Surrogate-model predictions

| Formula | Method | Remark | Result |
|---|---|---|---|
| chalcopyrite-type CuPN2 (100)/zinc-blende AlSb (111)B | ML-predicted r2SCAN+rVV10 | - | ideal work of separation (W_sep) 2.28 J/m² |
| R-3m PtCoO2(0001) on Pna21 BeSiN2(100) | ML-predicted r2SCAN+rVV10 | this method failed a lab check: work of separation | ideal work of separation (W_sep) 4.74 J/m² |
| hcp Tl (0001)/monoclinic Ni3Sn4 (100) | ML-predicted r2SCAN+rVV10 | - | ideal work of separation (W_sep) 1.82 J/m² |
| β-Mo2N (001)/cubic Ca3SnO (100) | ML-predicted r2SCAN+rVV10 | this method failed a lab check: work of separation | ideal work of separation (W_sep) 1.07 J/m² |
| Im-3m Li(110) on Fm-3m Na2Te(111) | ML-predicted r2SCAN+rVV10 | this method failed a lab check: work of separation | ideal work of separation (W_sep) 0.39 J/m² |
| trigonal MgBe2N2 (10-11)/orthorhombic LiC (011) | ML-predicted r2SCAN+rVV10 | - | ideal work of separation (W_sep) 0.67 J/m² |
| Cu3Au-type PaIr3 (111)/tetragonal Sn (110) | ML-predicted r2SCAN+rVV10 | - | ideal work of separation (W_sep) 2.94 J/m² |
| cubic TiIr3 (100)/tetragonal Zr3Te (110) | ML-predicted r2SCAN+rVV10 | - | ideal work of separation (W_sep) 5.97 J/m² |
| P63/mmc Nb2AlC(0001) on Fm-3m Mg2Si(111) | ML-predicted r2SCAN+rVV10 | this method failed a lab check: work of separation | ideal work of separation (W_sep) 2.51 J/m² |
| Pb (111) on top of Si-ended CoSi (111) | ML-predicted r2SCAN+rVV10 | this method has passed no lab check, and failed one on pairs that react | separation work 1.83 J/m² |
| cubic Ca (111)/rhombohedral RbNdSe2 (10-14) | ML-predicted r2SCAN+rVV10 | this method failed a lab check: work of separation | ideal work of separation (W_sep) 0.76 J/m² |
| tetragonal W5Si3 (100)/tetragonal Nb5Se4 (100) | ML-predicted r2SCAN+rVV10 | - | ideal work of separation (W_sep) 1.89 J/m² |
| Pnma Ni2Si(100) on P-6m2 MoP(10-10) | ML-predicted r2SCAN+rVV10 | - | ideal work of separation (W_sep) 3.44 J/m² |
| fcc Cu (110)/orthorhombic SrCaGe (100) | ML-predicted r2SCAN+rVV10 | this method failed a lab check: work of separation | ideal work of separation (W_sep) 1.68 J/m² |
| rhombohedral RbTbSe2 (10-14)/rhombohedral RbHoSe2 (10-14) | ML-predicted r2SCAN+rVV10 | - | ideal work of separation (W_sep) 0.86 J/m² |
| rock-salt MgO (100)/InSe (0001) [P63/mmc] | ML-predicted r2SCAN+rVV10 | - | ideal work of separation (W_sep) 0.29 J/m² |
| Immm V3B4(001) on Pna21 BiInO3(110) | ML-predicted r2SCAN+rVV10 | this method failed a lab check: work of separation | ideal work of separation (W_sep) 2.06 J/m² |
| Ba (110) on top of baddeleyite-type ZrO2 (111) | ML-predicted r2SCAN+rVV10 | this method failed a lab check: a work of adhesion's change between two substrates | separation work 0.96 J/m² |
| P21/c BaO2H2(001) on Cmcm La3TaO7(110) | ML-predicted r2SCAN+rVV10 | - | ideal work of separation (W_sep) 1.3 J/m² |
| CsCl-type SmRh (110)/tetragonal Mo5Si3 (110) | ML-predicted r2SCAN+rVV10 | - | ideal work of separation (W_sep) 3.46 J/m² |
| P6/mmm ThIr5(0001) on P63/mmc GaS(0001) | ML-predicted r2SCAN+rVV10 | this method failed a lab check: work of separation | ideal work of separation (W_sep) 1.44 J/m² |
| cubic HfB12 (111)/monoclinic MnPS3 (001) | ML-predicted r2SCAN+rVV10 | this method failed a lab check: work of separation | ideal work of separation (W_sep) 1.17 J/m² |
| tetragonal CuAl2 (101)/hexagonal Sc5Ge3 (0001) | ML-predicted r2SCAN+rVV10 | - | ideal work of separation (W_sep) 2.72 J/m² |
| cubic ZrO2 (111)/zircon-type CaCrO4 (100) | ML-predicted r2SCAN+rVV10 | - | ideal work of separation (W_sep) 0.95 J/m² |